Estimated by a model fitted to DFT

surrogate r²SCAN+rVV10 gives TiGe2(111) grown on MgGeP2(110) (remark: this method failed a lab check: work of separation) a work of separation (WoS) of 1.3 J m-2.
surrogate r²SCAN+rVV10 gives LaSe(100) grown on LiRhO2(10-14) (remark: this method failed a lab check: work of separation) a work of separation (WoS) of 2.65 J m-2.
surrogate r²SCAN+rVV10 gives CuAu(110) grown on W5Si3(100) a work of separation (WoS) of 2.68 J m-2.
surrogate r²SCAN+rVV10 gives SrSb2O6(10-12) grown on zinc-blende BN(100) a work of separation (WoS) of 3.02 J m-2.
surrogate r²SCAN+rVV10 gives Im-3m Li(110) on P4/mmm MnPd(101) a work of separation (WoS) of 2.35 J m-2.
surrogate r²SCAN+rVV10 predicts that SrRuO3(010) grown on HfMo2(110) has a work of separation (WoS) of 4.66 J m-2.
surrogate r²SCAN+rVV10 predicts that Pd(100) grown on UO3(100) (remark: this method failed a lab check: work of separation) has a work of separation (WoS) of 1.15 J m-2.
surrogate r²SCAN+rVV10 predicts that Pnma LaInO3(001) on I-42m Cu2ZnSiTe4(110) has a work of separation (WoS) of 0.91 J m-2.
surrogate r²SCAN+rVV10 predicts that cubic PbTiO3(110) grown on tetragonal BaTiO3(110) has a work of separation (WoS) of 2.88 J m-2.
surrogate r²SCAN+rVV10 gives Im-3m Ta(110) on R-3m Bi2Te2Se(0001) (remark: this method failed a lab check: work of separation) a work of separation (WoS) of 2.4 J m-2.
surrogate r²SCAN+rVV10 gives Pm-3m ScAl3(110) on Pm-3m RbHgF3(110) (remark: this method failed a lab check: work of separation) a work of separation (WoS) of 2.83 J m-2.
surrogate r²SCAN+rVV10 gives Pm-3m YZn(110) on Pm-3m NbIr3(100) a work of separation (WoS) of 4.58 J m-2.